Surrogate-model predictions

## diamond-cubic Ge, C at an interstitial site paired with a substitutional Sb impurity (C_i–Sb_Ge)
ML-predicted HSE results
remark: shallow levels aren't counted
(1+/0) level's depth below the conduction band minimum: 0.32 eV

## wurtzite BeO [P63mc], Be on O's site next to Re on Be's site
surrogate HSE results
remark: shallow levels aren't counted
(2-/3-) level's depth below the conduction band minimum: 1.11 eV

## wurtzite GaN [P63mc], Cl on N's site next to interstitial Ga
estimated HSE results
remark: shallow levels aren't counted
(3+/1+) level's depth below the conduction band minimum: 1 eV

## bixbyite O3Sc2, Mo substitutional on Sc paired with a F substitutional on O (MoSc–FO)
ML-predicted HSE results
remark: shallow levels aren't counted
(1-/2-) level's depth below the conduction band minimum: 0.47 eV